crystal & method & remark & valence offset (film less substrate) [eV] \\
\hline
cubic Xe (111)/trigonal Pr2O3 (0001) interface & ML-r2SCAN+rVV10 with HSE06 band edges & 4f levels left out & -1.70 \\
kesterite Cu2ZnGeTe4 (100)/cubic GaAs (100) interface & ML-r2SCAN+rVV10 with HSE06 band edges & - & 0.38 \\